These calculated values have been blurred a little, so none is exact

We ran approximate HSE06 on Fe migration by the interstitial mechanism in Si [Fd-3m] (diamond-cubic, charge 0, unpaired electrons: 2) and found that its activation energy for migration (in all three dimensions) is 0.85 eV.
When migration of interstitial N in HfZrO4 [Pc] (ordered ferroelectric, charge +3) is calculated with approximate r2SCAN, the diffusion barrier (along [1 -1 0]) is 1.36 eV.
We ran approximate r2SCAN on interstitial B carrying total charge +3 in Sc2O3 [Ia-3] (bixbyite) and found that its energy barrier for diffusion (excluding formation) (in all three dimensions) is 2.35 eV.
When Sb_As–V_As pair in charge state +1 in AlAs [F-43m] (zinc-blende) is calculated with approximate r2SCAN (remark: The lowest form's or the saddle's largest moves, in the smaller cell and then in HSE06, add up to over 0.8 Å, so HSE06's value is less sure), the kinetic barrier to long-range diffusion (in all three dimensions) is 2.8 eV.
When the +1 state of the Ti interstitial in ZnS [F-43m] (zinc-blende, unpaired electrons: 3) is calculated with approximate r2SCAN (remark: If the spin changes on the way, to 1 unpaired electrons, the barrier in r2SCAN could be as low as 1.22 eV; If the spin changes on the way, to 1 unpaired electrons, the barrier in HSE06 could be as low as 1.34 eV), the kinetic barrier to long-range diffusion (in all three dimensions) is 1.89 eV.
When the Ag_Ni-V_Ni pair in NiSi (orthorhombic) is calculated with approximate r2SCAN, the diffusion barrier (in all three dimensions) is 2.03 eV.
We ran approximate r2SCAN on diffusing Cu interstitials [+1] in BeO [P63mc] (wurtzite) and found that its energy barrier for diffusion (excluding formation) (within the (0 0 1) plane) is 0.32 eV.
When interstitially diffusing H with charge +1 in cubic BN is calculated with approximate r2SCAN, the diffusion barrier (in all three dimensions) is 0.11 eV.
We ran approximate r2SCAN on the -2 state of the Sn_Al-V_Al pair in Al2O3 (corundum) (remark: 1 of the search's elastic bands or relaxations gave no result, which could hide a lower path) and found that its migration energy (within the (0 0 1) plane) is 2.37 eV.
When interstitial Sb atoms carrying total charge +5 in GeO2 [P42/mnm] (rutile) is calculated with approximate HSE06, the migration barrier (along [0 1 0]) is 2.67 eV.
We ran approximate r2SCAN on the -3 state of Na substituting Zn and migrating via a Zn vacancy in ZnTe (zinc-blende) (remark: The guest and the vacancy have formal charges of one sign, so they may repel, and be kept together only by the definition; In r2SCAN a form with the empty site further from the guest, or the host further rearranged, lies up to 0.2 eV below the lowest compact form) and found that its migration enthalpy (in all three dimensions) is 1.35 eV.
When Zr migration by the interstitial mechanism in Y3Al5O12 [Ia-3d] (garnet, charge +2) is calculated with approximate r2SCAN (remark: At the highest saddle the closed shell isn't the lowest electronic state; If the spin changes on the way, to 2 unpaired electrons, the barrier in r2SCAN could be as low as 1.94 eV; If the spin changes on the way, to 2 unpaired electrons, the barrier in HSE06 could be as low as 2.12 eV), the migration barrier (in all three dimensions) is 2.02 eV.
We ran approximate r2SCAN on B_int in Ta (bcc) and found that its diffusion barrier (in all three dimensions) is 1.25 eV.